Output of a DFT surrogate.

In0.3125Al0.3125Ga0.375As0.75Sb0.25/InP on In0.75Al0.25As(001); ML-HSE06 with spin–orbit coupling (remark: this method failed a lab check); electron barrier from the first layer into the second -0.10 eV
Al0.3125Ga0.6875As0.0625Sb0.9375/In0.1875Al0.8125As0.125Sb0.875 heterojunction, pseudomorphic on GaSb(001); ML-HSE06 with spin–orbit coupling (remark: this method failed a lab check); electron barrier from the first layer into the second 0.26 eV
AlSb/Ge heterojunction, pseudomorphic on GaSb(001); ML-HSE06 with spin–orbit coupling (remark: this method failed a lab check); electron barrier from the first layer into the second -1.13 eV
AlP0.75Sb0.25/Al0.75Ga0.25As0.875P0.125 heterojunction, pseudomorphic on Al0.3125Ga0.6875As(001); ML-HSE06 with spin–orbit coupling (remark: this method failed a lab check); electron barrier from the first layer into the second 0.32 eV
Hg0.5Zn0.5S0.625Te0.375/In0.125Al0.875As heterojunction, pseudomorphic on InP(110); ML-HSE06 with spin–orbit coupling (remark: this method failed a lab check); electron barrier from the first layer into the second 0.95 eV
In0.1875Al0.1875Ga0.625N/Mg0.375Zn0.625O heterojunction, pseudomorphic on GaN(0001); ML-HSE06 with spin–orbit coupling (remark: this method failed a lab check); electron barrier from the first layer into the second 0.45 eV
In0.0625Ga0.9375As0.1875P0.8125/AlAs heterojunction, pseudomorphic on GaAs(001); ML-HSE06 with spin–orbit coupling (remark: this method failed a lab check); electron barrier from the first layer into the second -0.07 eV
Si0.59375Ge0.40625/Si0.71875Ge0.28125 heterojunction, pseudomorphic on Si0.5Ge0.5(001); ML-HSE06 with spin–orbit coupling (remark: this method failed a lab check); electron barrier from the first layer into the second -0.12 eV
In0.5Ga0.5As0.875P0.125/Zn0.1875Mg0.8125S heterojunction, pseudomorphic on AlAs(001); ML-HSE06 with spin–orbit coupling (remark: this method failed a lab check); electron barrier from the first layer into the second 0.80 eV
Si0.0625Ge0.9375/Si0.09375Ge0.90625 on GaAs0.55P0.45(110); ML-HSE06 with spin–orbit coupling (remark: this method failed a lab check); electron barrier from the first layer into the second -0.02 eV
GaAs0.8125P0.1875/In0.125Al0.875P on GaAs(001); ML-HSE06 with spin–orbit coupling (remark: this method failed a lab check); electron barrier from the first layer into the second -0.30 eV
In0.625Ga0.375As/Al0.1875Ga0.8125As0.125Sb0.875 on GaAs(001); ML-HSE06 with spin–orbit coupling (remark: this method failed a lab check); electron barrier from the first layer into the second 0.66 eV
CdSe0.125Te0.875/ZnTe heterojunction, pseudomorphic on CdTe(110); ML-HSE06 with spin–orbit coupling (remark: this method failed a lab check); electron barrier from the first layer into the second 0.36 eV
In0.3125Ga0.6875As0.75P0.25/GaP on GaAs(001); ML-HSE06 with spin–orbit coupling (remark: this method failed a lab check); electron barrier from the first layer into the second 0.16 eV
In0.125Al0.6875Ga0.1875N/In0.25Al0.75N on GaN(10−10); ML-HSE06 with spin–orbit coupling (remark: this method failed a lab check); electron barrier from the first layer into the second -0.29 eV
MgS0.5625Te0.4375/In0.5Al0.5As heterojunction, pseudomorphic on AlAs0.4375Sb0.5625(001); ML-HSE06 with spin–orbit coupling (remark: this method failed a lab check); electron barrier from the first layer into the second -0.76 eV
Hg0.3125Cd0.6875Te/AlAs0.375Sb0.625 on InP(001); ML-HSE06 with spin–orbit coupling (remark: this method failed a lab check); electron barrier from the first layer into the second 0.62 eV
Zn0.5Cd0.5Se/In0.125Al0.875As on Zn0.5Cd0.5Te(001); ML-HSE06 with spin–orbit coupling (remark: this method failed a lab check); electron barrier from the first layer into the second 0.42 eV
In0.1875Al0.8125As0.625Sb0.375/In0.5Al0.375Ga0.125P heterojunction, pseudomorphic on GaAs(001); ML-HSE06 with spin–orbit coupling (remark: this method failed a lab check); electron barrier from the first layer into the second 0.09 eV
Hg0.125Mg0.875Te/Cd0.875Mg0.125Te heterojunction, pseudomorphic on CdTe(001); ML-HSE06 with spin–orbit coupling (remark: this method failed a lab check); electron barrier from the first layer into the second -0.50 eV
In0.0625Al0.75Ga0.1875Sb/In0.1875Al0.75Ga0.0625As0.8125Sb0.1875 heterojunction, pseudomorphic on InP(001); ML-HSE06 with spin–orbit coupling (remark: this method failed a lab check); electron barrier from the first layer into the second -0.03 eV
Si0.375Ge0.625/Si0.78125Ge0.21875 heterojunction, pseudomorphic on Si0.875Ge0.125(110); ML-HSE06 with spin–orbit coupling (remark: this method failed a lab check); electron barrier from the first layer into the second -0.10 eV
Cd0.25Mg0.75Se0.6875Te0.3125/Hg0.25Mg0.75Se heterojunction, pseudomorphic on In0.75Al0.25As(001); ML-HSE06 with spin–orbit coupling (remark: this method failed a lab check); electron barrier from the first layer into the second -0.57 eV
AlAs0.875Sb0.125/In0.125Al0.6875Ga0.1875As0.3125P0.6875 heterojunction, pseudomorphic on GaAs(001); ML-HSE06 with spin–orbit coupling (remark: this method failed a lab check); electron barrier from the first layer into the second -0.06 eV
In0.8125Ga0.1875P/GaAs0.5625Sb0.4375 heterojunction, pseudomorphic on GaAs(001); ML-HSE06 with spin–orbit coupling (remark: this method failed a lab check); electron barrier from the first layer into the second 0.24 eV
In0.6875Ga0.3125As/In0.5Ga0.5P0.3125Sb0.6875 heterojunction, pseudomorphic on GaSb(001); ML-HSE06 with spin–orbit coupling (remark: this method failed a lab check); electron barrier from the first layer into the second 0.58 eV
Zn0.125Cd0.875Se/Al0.5Ga0.5Sb heterojunction, pseudomorphic on GaSb(110); ML-HSE06 with spin–orbit coupling (remark: this method failed a lab check); electron barrier from the first layer into the second 1.12 eV
In0.6875Al0.1875Ga0.125As/In0.5Ga0.5As0.875Sb0.125 on InAs(001); ML-HSE06 with spin–orbit coupling (remark: this method failed a lab check); electron barrier from the first layer into the second -0.13 eV
AlAs0.375P0.625/In0.125Ga0.875P heterojunction, pseudomorphic on In0.25Ga0.75As(001); ML-HSE06 with spin–orbit coupling (remark: this method failed a lab check); electron barrier from the first layer into the second 0.21 eV
In0.1875Al0.8125As0.0625P0.9375/GaAs on GaAs0.8125Sb0.1875(001); ML-HSE06 with spin–orbit coupling (remark: this method failed a lab check); electron barrier from the first layer into the second 0.02 eV
Zn0.5Cd0.5Te/Zn0.4375Mg0.5625Te heterojunction, pseudomorphic on CdTe(110); ML-HSE06 with spin–orbit coupling (remark: this method failed a lab check); electron barrier from the first layer into the second 0.49 eV
AlAs0.125P0.75Sb0.125/In0.5Al0.5As on GaAs(001); ML-HSE06 with spin–orbit coupling (remark: this method failed a lab check); electron barrier from the first layer into the second 0.31 eV